Estimates for ideal, clean interfaces

Crystal & Functional & Remark & Work of separation [J/m²] \\
\hline
Pb(001) on BaO-ended BaSnO3(001) (cubic perovskite structure) & ML-estimated r2SCAN+rVV10 & this method failed a lab check: a work of adhesion's change between two substrates & 0.52 \\
hexagonal Ta₂GaC(0001)/cubic LaNi₂(111) interface & ML-estimated r2SCAN+rVV10 & - & 3.4 \\
β-WP₂(021)/hexagonal Tm(0001) interface & ML-estimated r2SCAN+rVV10 & - & 4 \\
rhombohedral SrSn₂As₂(0001)/cubic Nb₃Pt(111) interface & ML-estimated r2SCAN+rVV10 & - & 2.51 \\
Be(0001) bonded to B-terminated ReB₂(0001) (rhenium diboride structure) & ML-estimated r2SCAN+rVV10 & this method has passed no lab check, and failed one on pairs that react & 2.09 \\
tetragonal AgLaOS(102)/cubic CsCl(100) interface & ML-estimated r2SCAN+rVV10 & - & 0.5 \\
I4/mmm MoSi2(101) on I41/amd Sn(101) & ML-estimated r2SCAN+rVV10 & - & 1.8 \\
fcc Cu(111)/MAX-phase Ti₂AlN(101̄0) interface & ML-estimated r2SCAN+rVV10 & - & 2.12 \\
Pm-3m NbO(100) on P4/mmm FePt(001) & ML-estimated r2SCAN+rVV10 & - & 4.74 \\
orthorhombic InPO₄(011)/tetragonal BaO₂(001) interface & ML-estimated r2SCAN+rVV10 & - & 0.64 \\
Cmce BaSiN2(010) on R-3c LaAlO3(10-14) & ML-estimated r2SCAN+rVV10 & - & 0.69 \\
rhombohedral Bi₃Se₄(0001)/orthorhombic Bi₂TeO₆(010) interface & ML-estimated r2SCAN+rVV10 & this method failed a lab check: work of separation & 0.32 \\
Fd-3m Bi2Ir2O7(100) on Fm-3m TaC(100) & ML-estimated r2SCAN+rVV10 & - & 1.97 \\
rock-salt InTe(111)/cubic BeSe(110) interface & ML-estimated r2SCAN+rVV10 & this method failed a lab check: work of separation & 0.36 \\
hexagonal PtSb(101̄0)/cubic ZrRh₃(100) interface & ML-estimated r2SCAN+rVV10 & - & 2.8 \\
orthorhombic Sr₃Sn₂O₇(100)/tetragonal BiOI(001) interface & ML-estimated r2SCAN+rVV10 & - & 0.36 \\